# Predictions of a model fitted to DFT for real and hypothetical materials

stack with a mixed oxide of magnesium (75%) and boron (25%) between amorphous SiO₂ and amorphous HfO₂ by ML-r2SCAN meta-GGA (remark: a learned potential made the glass; this method failed a lab check; the HfO2 is largely crystalline) => Vth change -0.29 V
K₃LuP₂ [Ibam, #72] by ML-r2SCAN meta-GGA => optical dielectric constant calculated with r2SCAN 4.9
Ba₃CaF₈ [I4/mmm, #139] by ML-HSE06 hybrid DFT => estimated band gap 8.6 eV
MoN₃Na₃ [Cmc2₁, #36] by ML-HSE06 hybrid DFT => estimated band gap 2.5 eV
Fd-3m PrPt₂ (110) grown on Pm-3m strontium titanate (110) by ML-r2SCAN+rVV10 (remark: this method failed a lab check) => work per unit area to separate the interface into two free surfaces 1.8 J/m²
BiTe₃Tm [P2₁/m, #11], migration of the Tm vacancy, ion charge: 1, path: the easiest by ML-HSE06 on a learned potential's paths => migration barrier 1.5 eV
melt-quenched amorphous Al₀.₅₂Si₀.₃₅Ta₀.₁₃O₁.₈₀₅ by ML-HSE06 hybrid DFT (remark: a learned potential made the glass) => estimated bandgap energy with band tails included 5.2 eV
BiLa₅ [P-62m, #189], (0001) slab by ML-r2SCAN meta-GGA => surface energy γ 0.7 J/m²
Al3Cr3CuIr48Ru9 [P-4m2], (112) surface by ML-r2SCAN meta-GGA => ΔE_H* (r2SCAN) -0.7 eV
Ge₇Sn covered by a-Ge₀.₆Al₀.₄O₁.₁N₀.₄₇ by ML-r2SCAN with hybrid band edges (remark: a learned potential made the glass; this method failed a lab check) => conduction-band offset (Ge₀.₆Al₀.₄O₁.₁N₀.₄₇ minus Ge₇Sn) 1.9 eV
Pt₃Sn/gallium antimonide (110) Schottky contact by ML-r2SCAN meta-GGA => interface energy E_int -0.1 J/m²
KO₆Rb₄Re [C2/m, #12] by ML-r2SCAN meta-GGA => static εr 13
Pb(001) on C-ended W2C(110) (ζ-Fe2N structure) by ML-r2SCAN+rVV10 (remark: this method failed a lab check) => reversible work per unit area to separate the interface into two free surfaces 1.3 J/m²
Ca4RuO6 [R-3c], (01-18) surface by ML-r2SCAN meta-GGA => ΔE_H* (r2SCAN) -0.6 eV
Ag₄Ir₃Li₆VZn₂ [P3m1, #156] by ML-r2SCAN meta-GGA => bulk elastic modulus 94 GPa
CaF₆HgNa₂ [R3, #146] by ML-r2SCAN+rVV10 => estimated band gap 3.7 eV
CdBr2 [P42/mnm] by ML-r2SCAN0 => electronic contribution to the dielectric constant 3.7
InGaO3 [Pnma], (121) surface by ML-r2SCAN meta-GGA => ionization potential (IP) 7.0 eV
GaAl3Se6 [P-1] by ML-r2SCAN meta-GGA => electronic contribution to the dielectric constant 5.3
Sr2Pt8Bi [Amm2] by ML-r2SCAN meta-GGA => estimated band gap 0.0 eV
TaMoN/silicon (110) Schottky contact by ML-r2SCAN meta-GGA => interface energy E_int 0.4 J/m²
melt-quenched amorphous Al₀.₉₅Nb₀.₀₅O₁.₅₅ by ML-r2SCAN with HSE06's shift (remark: a learned potential made the glass; this method failed a lab check) => estimated Eg (Tauc) 4.7 eV
Ca₂Hf₂O₉Sc₂ [Pbcn, #60], Hf on the Sc site, in the growth regime where the defect forms most readily by ML-r2SCAN with HSE06 band edges (remark: further charges may be stable) => defect formation energy with EF halfway between the VBM and CBM -1.4 eV
melt-quenched amorphous As₁₅Ge₁₈S₄₃Se₂₄ by ML-r2SCAN+rVV10 (remark: a learned potential made the glass) => E-modulus 14 GPa